Estimates, from a fitted model

ML-estimated highest phonon frequency ω_max [cm⁻¹]:
NaNdO₈Se₂ | 910
Ba2NaClO6 | 840
In₃LaO₁₆Ta₄ | 850
Co₂Cr₇Se₂₀Zn₃ | 290
Ge₂K₈MnTe₉ | 250
AsCKSe | 1400
CdCr₂Te₄ | 240
B₄Eu₂FeO₁₀ | 1300
Cr₃Zr₁.₂Al₀.₈ (space group P4/mbm, tetragonal) | 380
BiNa₃Se₃ | 200
BrMoO₄Y | 890
VFe2Te4 | 270
Ni₅Si₃ | 420
ErNbO₄ (erbium niobate) | 820
FeO₉SbSe₃ | 860
K4BeH6 | 1500
Mo₂O₈Pd (space group C2/m, monoclinic) | 940
Cs₃Fe₂I₉ | 190
Ca₃FeInO₆ | 630
F₃NaRb | 390
PrScTe3 | 210
Zr0.99Hf0.01C0.91 | 500
Cs₂Hf₀.₉₉Re₀.₀₁Cl₆ | 320
CaIr₀.₆₆Rh₀.₃₄O₃ | 680